These calculated values have been blurred a little, so none is exact

| Crystal | Case | Method | 0/-1 level relative to the VBM [eV] |
|---|---|---|---|
| β-Si3N4 | Al on Si's site | approximate HSE06 | 1.04 |